Within ML-r2SCAN+rVV10 with HSE06 band edges, the Au(001)/LiNbO3(11−20) interface is found to have an electron injection barrier of 1.15 eV.

the Ru(0001)/MgF2(101) interface was studied in ML-r2SCAN+rVV10 with HSE06 band edges, where its electron injection barrier equals 3.40 eV.

Within ML-r2SCAN+rVV10 with HSE06 band edges, the Be(0001)/CdF2(110) interface is found to have an electron injection barrier of 0.31 eV.

Mo(110) on LaScO3(001) (orthorhombic perovskite structure) was studied in ML-r2SCAN+rVV10 with HSE06 band edges, where its electron injection barrier equals 1.69 eV.

the Au(111)/Al2SiO5(101) interface was studied in ML-r2SCAN+rVV10 with HSE06 band edges, where its electron injection barrier equals 3.43 eV.

the Ni(001)/NaTaO3(001) interface was studied in ML-r2SCAN+rVV10 with HSE06 band edges, where its electron injection barrier equals 0.38 eV.

La(111) on K-ended KMgF3(001) (cubic perovskite structure) was studied in ML-r2SCAN+rVV10 with HSE06 band edges, where its electron injection barrier equals 2.50 eV.

the Mo(110)/Li2CO3(001) interface was studied in ML-r2SCAN+rVV10 with HSE06 band edges, where its electron injection barrier equals 3.33 eV.

Within ML-r2SCAN+rVV10 with HSE06 band edges, Ba(110) on K-ended KMgF3(001) (cubic perovskite structure) is found to have an electron injection barrier of 1.89 eV.

the Ca(111)/AlN(11−20) interface was studied in ML-r2SCAN+rVV10 with HSE06 band edges, where its electron injection barrier equals 2.39 eV.

the Ta(110)/MgCO3(10−14) interface was studied in ML-r2SCAN+rVV10 with HSE06 band edges, where its electron injection barrier equals 2.25 eV.

Within ML-r2SCAN+rVV10 with HSE06 band edges, the Ag(111)/MgGa2O4(001) interface is found to have an electron injection barrier of 1.55 eV.